Neural-network predictions for possibly hypothetical materials:

crystal	space group	case	theory	result
orthorhombic Zn$_{4}$MgSe$_{4}$S	Imm2	(100) facet	ML-RPBE	adsorption energy of H by RPBE 1.81 eV
orthorhombic GaIrCa	Pnma	-	ML-DFT-r2SCAN	plasma frequency 3.91 eV
orthorhombic CuY$_{2}$MnAs$_{4}$	Cmcm	(001) facet	ML-r2SCAN+rVV10	surface energy 0.98 J/m2
triclinic Bi$_{2}$Ca$_{3}$Sr$_{3}$PN	P-1	-	ML-DFT-r2SCAN	hole mass 0.37 m_e